crystal	symmetry	theory	result
YSbO4	C2/c	ML-DFT (r2SCAN)	average linear thermal expansion coefficient at 300 K 7.7 10⁻⁶/K
Ba₄Sr₄CaLa₄	No. 156	ML-r²SCAN, quasi-harmonic to first order	average linear CTE at 300 K (r2SCAN) 16.9 10⁻⁶/K
PdSiS3	C2/m	ML-r²SCAN+rVV10	average linear thermal expansion coefficient at 300 K 10.3 10⁻⁶/K
Nb₂C	No. 164	ML-DFT (r2SCAN)	average linear thermal expansion coefficient at 300 K 4.6 10⁻⁶/K